Surrogate-model predictions

crystal  theory  remark  work of separation [J/m^2]
tetragonal CoPt(100) grown on TiO2(112) (I41/amd)  estimated r2SCAN+rVV10  this method failed a lab check: work of separation  1.18